| formula | space group | functional | visible light transmittance of a 10 nm film [%] |
|---|---|---|---|
| tetragonal Ir5Sc4Mg | P4/mmm | ML-DFT (r2SCAN) | 38.5 |
| tetragonal InHg4Sr3 | I4/mmm | ML-DFT (r2SCAN) | 36.1 |
| orthorhombic Ir14Ti3Hf9Ba | Amm2 | ML-DFT (r2SCAN) | 22.2 |
| orthorhombic SnIr2La2 | Immm | ML-DFT (r2SCAN) | 28.3 |
| tetragonal Ni4LaGe2 | P4_2/mnm | ML-DFT (r2SCAN) | 28.0 |
| rhombohedral Ag2NiBa6 | R3m | ML-r2SCAN+rVV10 | 49.5 |
| orthorhombic InY4Si3 | Pmm2 | ML-DFT (r2SCAN) | 31.5 |
| monoclinic Al4La3Ge2 | C2/m | ML-DFT (r2SCAN) | 29.6 |
| cubic Ni3Ga7Al10 | Fm-3m | ML-DFT (r2SCAN) | 10.1 |
| tetragonal IrNi4GaZn16 | P4/mmm | ML-DFT (r2SCAN) | 22.7 |
| Y6SbSi2Se3 | C2/m | ML-DFT (r2SCAN) | 44.0 |
| tetragonal ordered In2.5Al0.5Ge2 | P4/mmm | ML-DFT (r2SCAN) | 11.2 |